According to ML-r²SCAN, HfCuSiGa (P4/nmm, tetragonal) has a plasma frequency ω$_p$ of 5.0 eV.

According to ML-r²SCAN, Ir$_4$Pt$_9$Au$_3$ (Cmmm, orthorhombic) has a plasma frequency ω$_p$ of 4.6 eV.

According to ML-r²SCAN, In14SnSb (Amm2) has a plasma frequency ω$_p$ of 6.2 eV.

According to ML-r²SCAN, Mn3Ni2Cu (P-3m1) has a plasma frequency ω$_p$ of 5.5 eV.

At the ML-r²SCAN level, YAl$_{12}$ (I4/mmm, tetragonal) shows a plasma frequency ω$_p$ of 6.7 eV.

At the ML-r²SCAN level, Pr4AlSi3 (Pmm2) shows a plasma frequency ω$_p$ of 2.8 eV.

At the ML-r²SCAN level, ZrFe$_4$Ga (Cmmm, orthorhombic) shows a plasma frequency ω$_p$ of 3.8 eV.

According to ML-r²SCAN, CaPtAl$_2$ (Cmcm, orthorhombic) has a Drude plasma frequency calculated with r2SCAN of 4.7 eV.

According to ML-r²SCAN, ThSi2In (Fm-3m) has a plasma frequency ω$_p$ of 5.5 eV.

At the ML-r²SCAN+rVV10 level, CoTaTe$_4$ (P2/c, monoclinic) shows a plasma frequency ω$_p$ of 1.3 eV.

According to ML-r²SCAN, Ti$_{10}$CrSb$_5$ (I422, tetragonal) has a plasma frequency ω$_p$ of 1.8 eV.

According to ML-r²SCAN, La2Ni4Si3Sb (P-4m2) has a plasma frequency ω$_p$ of 4.1 eV.